formula  theory  remark  work of separation [J/m²]
Os(0001) on IrO2(110) (rutile structure)  ML-r2SCAN+rVV10  this method failed a lab check  2.78
RuAl(110) on top of V-ended aluminium diboride-type VB2(0001)  ML-r2SCAN+rVV10  this method failed a lab check  5.30
Cd(0001) on top of anti-rutile-type Ti2N(111)  ML-r2SCAN+rVV10  this method failed a lab check  1.70
Pd(111) on top of calcium hexaboride-type LaB6(111)  ML-r2SCAN+rVV10  this method failed a lab check  3.05
Ag(001) on top of Si-ended A15-type Mo3Si(110)  ML-r2SCAN+rVV10  this method failed a lab check  2.19
Na(110) on top of Sn-ended 211 MAX-type Ti2SnC(0001)  ML-r2SCAN+rVV10  this method failed a lab check  1.42
W(110) on PdCoO2(01−12) (delafossite structure)  ML-r2SCAN+rVV10  this method failed a lab check  3.54
CuZn(110) on InTaO4(−111) (wolframite structure)  ML-r2SCAN+rVV10  this method failed a lab check  1.05
RuAl(110) on top of anti-rutile-type Ti2N(110)  ML-r2SCAN+rVV10  this method failed a lab check  3.69
AgMg(110) on top of Ca-ended orthorhombic perovskite-type CaZrO3(010)  ML-r2SCAN+rVV10  this method failed a lab check  0.94
In(101) on top of rutile-type RuO2(100)  ML-r2SCAN+rVV10  this method failed a lab check  1.79
Zn(0001) on top of β-YF3-type YF3(001)  ML-r2SCAN+rVV10  this method failed a lab check  0.44
Pb(111) on top of molybdenum disilicide-type WSi2(001)  ML-r2SCAN+rVV10  this method failed a lab check  1.46
Cu(111) on top of TiO2(101) (rutile type)  ML-r2SCAN+rVV10  this method failed a lab check  1.00
Ag(111) on top of bixbyite-type Y2O3(110)  ML-r2SCAN+rVV10  this method failed a lab check  0.88
Ca(111) on top of cubic perovskite-type SrMoO3(110)  ML-r2SCAN+rVV10  this method failed a lab check  2.18
Bi(0001) on top of fluorite-type BaF2(111)  ML-r2SCAN+rVV10  this method failed a lab check  0.21
Rh(001) on W2C(101) (ζ-Fe2N structure)  ML-r2SCAN+rVV10  this method failed a lab check  4.94
Ga(010) on top of orthorhombic perovskite-type LaScO3(010)  ML-r2SCAN+rVV10  this method failed a lab check  1.34
Co(0001) on top of Ru-ended caesium chloride-type RuSi(111)  ML-r2SCAN+rVV10  this method failed a lab check  3.71
Pt(111) on top of tugarinovite-type MoO2(100)  ML-r2SCAN+rVV10  this method failed a lab check  1.72
Rh(001) on top of Co2Si-type Ni2Si(210)  ML-r2SCAN+rVV10  this method failed a lab check  4.71
Ga(010) on top of Ti-ended Mn5Si3-type Ti5Si3(10−11)  ML-r2SCAN+rVV10  this method failed a lab check  2.83
Cu(111) on SiO2(001) (α-cristobalite structure)  ML-r2SCAN+rVV10  this method failed a lab check  1.62
Cu(111) on PbO(001) (litharge structure)  ML-r2SCAN+rVV10  this method failed a lab check  0.74
CuZn(110) on top of MnP-type PtSi(011)  ML-r2SCAN+rVV10  this method failed a lab check  2.43
Au(001) on top of Ti-ended 211 MAX-type Ti2AlN(0001)  ML-r2SCAN+rVV10  this method failed a lab check  4.58
Ru(0001) on top of La-ended X1 oxyorthosilicate-type La2SiO5(010)  ML-r2SCAN+rVV10  this method failed a lab check  1.18
Pb(111) on top of Si-ended A15-type V3Si(111)  ML-r2SCAN+rVV10  this method failed a lab check  1.86
Tl(0001) on SnO2(110) (rutile structure)  ML-r2SCAN+rVV10  this method failed a lab check  1.12
Ag(001) on top of S-ended 211 MAX-type Ti2SC(0001)  ML-r2SCAN+rVV10  this method failed a lab check  1.55
W(110) on CaWO4(112) (scheelite structure)  ML-r2SCAN+rVV10  this method failed a lab check  1.21